Approximate values from a learned model for real and hypothetical materials (not first-principles results):

We ran ML-r²SCAN on NdAs3O9 (C2221) and found that its highest thickness-shear piezoelectric coupling K² is 0 %. We ran ML-r²SCAN on Ca₃Y₄Co₄ (Immm) and found that its interband contribution to ε_2 at 1.25 eV is 27. We ran ML-r2SCAN+rVV10 on BaPd₂Te (Imm2) and found that its interband contribution to ε_2 at 1.25 eV is 7. We ran ML-r²SCAN on La2ThS5 (Pnma) and found that its DFT+SOC formation energy is -2.5 eV atom⁻¹. When Zr₄Co₂In₃Sn₂ (P2/m) is calculated with ML-r²SCAN, the interband contribution to ε_2 at 1.5 eV is 28. We ran ML-r²SCAN on Mg2HfGa9 (P-3m1) and found that its interband contribution to ε_2 at 0.5 eV is 150. When Mn₃CoCu₂As₃ (Pm) is calculated with ML-r²SCAN, the Ranganathan–Ostoja-Starzewski anisotropy index is 0.17. We ran ML-r2SCAN+rVV10, against HSE06's band edges on P_Se in NaIn₅Se₈ (F-43m) and found that its distance of the deepest charge transition level from the closer band edge is 0.29 eV. We ran ML-r2SCAN+U on Li6Co10Te32Mo7Rh3O6 (P4/nmm) and found that its unsigned degree of spin polarisation at E_F is 2 %. We ran ML-r²SCAN on HfTi₂Sn₃ (P-3m1) and found that its Debye temperature T_D is 277 K. When SrZn₁₀Al₂ (P3m1) is calculated with ML-r²SCAN, the E-modulus is 111 GPa. When Zn2MgSn2 (P4/mbm) is calculated with ML-r²SCAN, the imaginary relative permittivity (2nk) at 633 nm is 25. We ran ML-r²SCAN on YNbO4 (C2/c) (at 300 K) and found that its thermal diffusivity of the lattice is 2.0 mm²/s. When Zn2SbO(PO4)2 (I4cm) is calculated with ML-r2SCAN+U, the specific heat capacity at constant volume c_V (T = 298 K) is 0.52 kJ/(kg K). When ErMn₄Ge₂ (P4₂/mnm) is calculated with ML-r²SCAN (remark: 4f moments left out), the spin polarisation of the current is 6 %. When MgBe₂H₆ (C2/c) is calculated with ML-r2SCAN with spin–orbit coupling, the spin-splitting parameter α of the valence band is 0.000 eV Å.